At the ML-r2SCAN+rVV10 with HSE06 band edges level, hexagonal Ti$_2$GaC (0001) on a cubic In$_2$O$_3$ (110) substrate (remark: this method failed a lab check) shows an electron barrier height of -0.53 eV.

According to ML-r2SCAN+rVV10 with HSE06 band edges, fcc Co (100) on a cubic RbCl (100) substrate (remark: this method failed a lab check) has an electron barrier height of 1.97 eV.

According to ML-r2SCAN+rVV10 with HSE06 band edges, hexagonal Mg (0001) on a tetragonal Si$_3$Ge (112) [diamond structure (110)] substrate (remark: this method failed a lab check) has an electron barrier height of 0.38 eV.

At the ML-r2SCAN+rVV10 with HSE06 band edges level, AlB2-type YSi$_2$ (10-11) on a cubic SrTiO$_3$ (110) substrate (remark: this method failed a lab check) shows an electron barrier height of 0.10 eV.

According to ML-r2SCAN+rVV10 with HSE06 band edges, orthorhombic ZrPtGe (001) on a cubic Na$_2$Se (111) substrate (remark: this method failed a lab check) has an electron barrier height of 0.33 eV.

According to ML-r2SCAN+rVV10 with HSE06 band edges, fcc Pt (111) on a CdO$_2$H$_2$ (001) [P2$_1$2$_1$2$_1$] substrate, coincidence cell 2 (remark: this method failed a lab check) has an electron barrier height of 1.42 eV.

According to ML-r2SCAN+rVV10 with HSE06 band edges, Pm-3m RuAl(110) on R-3m CuRhO2(10-14) (remark: this method failed a lab check) has an electron barrier height of 1.25 eV.

According to ML-r2SCAN+rVV10 with HSE06 band edges, bcc Na (110) on a hexagonal SrIn$_2$P$_2$ (0001) substrate (remark: this method failed a lab check) has an electron barrier height of 0.81 eV.